Estimated by a model fitted to DFT

| formula | case | method | binding energy (positive if they attract) (F_O(+1) + Sn_Hf(-2) → F_O–Sn_Hf(-1)) [eV] |
|---|---|---|---|
| polar orthorhombic HfO2 | nearest-neighbour pair of F occupying one O site and the Sn_Hf substitutional defect | ML-estimated HSE06 | 0.83 |